Estimates from a network trained on simulations for real and hypothetical materials (not calculations).

Calculations on Pt3Zn in contact with AlAs (001) with ML-r²SCAN with HSE06 band edges (remark: this method failed a lab check) yield a barrier height ΦBn of 0.95 eV. Calculations on MgZr3Al2Zn3Pd (#47) with ML-r2SCAN yield a predicted bandgap energy of 0.00 eV. With ML-r2SCAN, we obtain for the (11-22) surface of Ca2RhAl3 (#194) a vacuum work function of 3.33 eV. With ML-r²SCAN+rVV10, we obtain for CsRb2Li3P2 (#166) an average electron effective mass of 0.28 m0.